compound; space group; theory; energy width ΔE of the hyperbolic window [eV]
YSb2; Pnma; ML-r²SCAN+rVV10; 0.000
La2Ru4PdB4; P1; ML-r²SCAN; 0.000
MoFeGaC; P-3m1; ML-r²SCAN; 0.000
Ti2CoRh; P4/mmm; ML-r²SCAN; 0.000
Au3Sn2Sb2; C2/m; ML-r²SCAN+rVV10; 0.000
Ta7Mo; Pmmm; ML-r²SCAN; 0.000
InPdSi3; P21/m; ML-r²SCAN; 0.000
Y4SiTeS2; P2/m; ML-r²SCAN; 0.033
YMnCoP2; I-4m2; ML-r²SCAN; 0.000
Ba2OsAu; Pmc2_1; ML-r²SCAN; 0.000
Y4Rh3Ir; P4/mmm; ML-r²SCAN; 0.000
Mn11Al10V3Ru12; Pmmm; ML-r²SCAN; 0.000
Sr10Sb4O3; I4/mmm; ML-r²SCAN; 0.001
ZnBi2; I4/mmm; ML-r²SCAN+rVV10; 0.000
Mg3ZnCN; P-3m1; ML-r²SCAN; 0.775
BaInGa; P-6m2; ML-r²SCAN; 0.000
Nb2In4Ga2Ir3Pd3; Cmmm; ML-r²SCAN; 0.000
HfMg2Zr2Pt5; P-3; ML-r²SCAN; 0.000
Rh3In2Al; Cmmm; ML-r²SCAN; 0.000
ZrMn2P2; I4/mmm; ML-r²SCAN; 0.000
Nb4GeN2; Cmcm; ML-r²SCAN; 0.000
MgPdAl; Pnma; ML-r²SCAN; 0.000
ZrNbPt2; C222; ML-r²SCAN; 0.000
BaYHfAl2; I-4m2; ML-r²SCAN; 0.000